According to ML-r2SCAN+rVV10, Th and C on each other's sites in Th3UC4 (P4/mmm) (charge: 0) has an energy to exchange two nearby atoms of 6.69 eV.
According to ML-DFT (r2SCAN), Al and Ni on each other's sites in Al3Ni2 (Cmmm) (charge: 0) has an energy to exchange two nearby atoms of 1.83 eV.
According to ML-DFT (r2SCAN), F and Ba on each other's sites in Ba4Bi3F17 (P1) (charge: 0) has an energy to exchange two nearby atoms of 3.14 eV.
At the ML-DFT (r2SCAN) level, the iron–gallium anti-site defect pair in Cr$_{3}$Ga$_{2}$Fe$_{2}$CoO$_{12}$ (#2) (charge: 0) shows an energy to exchange two nearby atoms of 0.30 eV.